# Properties predicted by machine learning

We ran ML-HSE06+SOC on ZnTe0.375S0.625/Zn0.625Hg0.375S, coherently strained to (001)-oriented Ge (remark: this method failed a lab check) and found that its hole barrier from the first layer into the second is 0.7 eV.
When a Ta4AsSe(001) slab (P4mm) is calculated with ML-r²SCAN+rVV10, the surface energy is 0.3 J/m².